Crystal & Symmetry & Case & Method & Remark & Result \\
\hline
Ba3(BO3)P & P63/mmc & europium at the barium position (EuBa) & ML-r2SCAN with HSE06 band edges & further charges may be stable & (+/0) defect level above the top of the valence band 0.7 eV \\
Hf2In & I4/mcm & - & ML-r2SCAN meta-GGA & - & intrinsic resistivity at 300 K 49 μΩ cm \\
a-Ni0.7Y0.26Ti0.04 & - & - & ML-r2SCAN meta-GGA & a learned potential made the glass & density 7.2 g/cc \\
CsPd2Bi2 & C2/m & neutral missing palladium atom (VPd), Pd-rich chemical potentials & ML-r2SCAN+rVV10 & - & E_form 0.7 eV \\